Within ML-r2SCAN meta-GGA, the ErPt₃/c-BN (001) metal-semiconductor junction is found to have an interfacial energy of 3.90 J m-2.